These calculated values have been blurred a little, so none is exact

{"formula": "bulk hexagonal BN", "case": "Be_B substitutional defect in the first coordination shell of Be at a site normally held by B", "xc": "approximate HSE06", "reaction energy gain for Be_B(0) + Be_B(0) → Be_B–Be_B(0) [eV]": 0.59}
{"formula": "diamond cubic Si", "sg": "Fd-3m", "case": "single Bi atom replacing Si as a nearest neighbour of the O interstitial", "xc": "approximate HSE06", "association energy for Bi_Si(+1) + O_i(0) → Bi_Si–O_i(+1) [eV]": 0.27}
{"formula": "wurtzite GaN", "case": "aluminum replacing a gallium atom next to a gallium vacancy", "xc": "approximate HSE06", "binding energy (positive if they attract) (Al_Ga(0) + v_Ga(-1) → Al_Ga–v_Ga(-1)) [eV]": -0.05}
{"formula": "wurtzite ZnO", "case": "In-on-Zn substitution in the first coordination shell of one Al atom in place of a host Zn atom", "xc": "approximate HSE06", "binding energy, neutral complex from neutral partners [eV]": -0.8}
{"formula": "diamond-cubic Ge", "case": "substitutional Sb on the Ge site directly beside B occupying one Ge site", "xc": "approximate HSE06", "binding energy of the complex formed via B_Ge(-1) + Sb_Ge(+1) → B_Ge–Sb_Ge(0) [eV]": 0.47}
{"formula": "monoclinic ZrO2", "sg": "P21/c", "case": "Sr on the Zr sublattice with the Sr_Zr substitutional defect as its nearest neighbour", "xc": "approximate HSE06", "remark": "the host may rearrange around Sr_Zr–Sr_Zr(-2); the host may rearrange around Sr_Zr(0)", "energy gain upon Sr_Zr(-2) + Sr_Zr(0) → Sr_Zr–Sr_Zr(-2) [eV]": 0.86}
{"formula": "alpha-Al2O3", "sg": "R-3c", "case": "C_O-F_O pair", "xc": "approximate HSE06", "remark": "C_O–F_O(-1) has rearranged away from the named sites", "energy lowering upon pairing, C_O(-2) + F_O(+1) → C_O–F_O(-1) [eV]": 1.65}
{"formula": "α-SnO", "case": "In on Sn's site next to Na on Sn's site", "xc": "approximate HSE06", "charge-conserving binding energy for In_Sn(-1) + Na_Sn(-1) + 2 h⁺ → In_Sn–Na_Sn(0) [eV]": 0.2}